# Estimates from a network trained on simulations for materials that may not exist (not first-principles results)

At the ML-r²SCAN+rVV10 level, amorphous Sn45Zn43Ga12 oxide (remark: a learned potential made the glass) shows a formation energy of -1.72 eV/atom.
According to ML-r²SCAN+rVV10, amorphous Al52Mo34Si14 oxide (remark: a learned potential made the glass) has a formation energy of -2.80 eV/atom.
According to ML-r²SCAN+rVV10, non-crystalline gallium-chromium-nitrogen-hydrogen (54 at.% Ga, 14 at.% Cr, 18 at.% N and 14 at.% H, 2.140 g/cc) (remark: a learned potential made the glass) has a formation energy of -0.06 eV/atom.
At the ML-DFT-r2SCAN level, amorphous tungsten-iridium-platinum (72 at.% W, 16 at.% Ir and 12 at.% Pt) (remark: a learned potential made the glass) shows a formation energy of 0.18 eV/atom.
At the ML-r²SCAN+rVV10 level, non-crystalline Si18.3Ti15O66.7 (remark: a learned potential made the glass) shows a formation energy of -3.08 eV/atom.
At the ML-r²SCAN+rVV10 level, non-crystalline La16.6Al15.5Si6.6O61.3 (remark: a learned potential made the glass) shows a formation energy of -3.45 eV/atom.
According to ML-r²SCAN+rVV10, amorphous Al94Ba6 oxynitride with 12% N (remark: a learned potential made the glass) has a formation energy of -2.98 eV/atom.
At the ML-r²SCAN+rVV10 level, non-crystalline tin-nitrogen-hydrogen (18 at.% Sn, 54 at.% N and 28 at.% H, 2.519 g/cc) (remark: a learned potential made the glass) shows a formation energy of -0.03 eV/atom.